Within ML-r2SCAN, amorphous ZrO2 covered by Lu3Mo (remark: a learned potential made the glass; this method failed a lab check) is found to have an effective metal work function of 3.6 eV.